Estimates for ideal, clean interfaces

ML-predicted r2SCAN+rVV10 run on hexagonal WC(112̄0)/A15 Nb₃Au(100) junction finished: ideal work of separation (W_sep) = 5.44 J/m^2
ML-predicted r2SCAN+rVV10 run on cubic DyH₂(110)/tetragonal Ti₅Te₄(100) junction finished: ideal work of separation (W_sep) = 0.98 J/m^2
ML-predicted r2SCAN+rVV10 run on Sn(100)/Ti₂N(110) (anti-rutile type) interface (remark: this method has passed no lab check, and failed one on pairs that react) finished: separation work = 2.7 J/m^2
ML-predicted r2SCAN+rVV10 run on marcasite-type NiSb₂(010)/rhombohedral InF₃(011̄2) junction (remark: this method failed a lab check: work of separation) finished: ideal work of separation (W_sep) = 0.69 J/m^2